| compound | space group | method | remark | result |
|---|---|---|---|---|
| Ca2LaMoO6 | P21/c | ML-r2SCAN+U | - | bulk modulus 131 GPa |
| body-centered tetragonal In (101)/monoclinic Y2SiO5 (20-1) | - | ML-r2SCAN+rVV10 | this method failed a lab check | work of separation 0.66 J/m² |
| ErSi in contact with Ge (110) | - | ML-r2SCAN with HSE06 band edges | this method failed a lab check; 4f levels left out | electron barrier 0.53 eV |
| junction between InP0.1875As0.8125 and InP0.0625As0.9375 on ZnTe(001) | - | ML-HSE06 + SOC | this method failed a lab check | hole barrier from the first layer into the second -0.05 eV |
| Se0.6As0.3P0.1 glass | - | ML-r²SCAN | a learned potential made the glass | static dielectric constant 11.3 |
| Ge0.06Se0.89S0.05 glass | - | ML-r2SCAN+rVV10 | a learned potential made the glass | formation energy 0.05 eV/atom |
| FeSi3 | Cmce | ML-r²SCAN | - | estimated band gap 0.00 eV |
| H in Al at 550 K | - | ML-r²SCAN | - | free energy of segregation to grain boundaries -0.20 eV |